tetragonal BaMg₂N₂ (I4/mmm), (1 0 1) surface; ML-r2SCAN+rVV10; surface formation energy 1.10 J/m2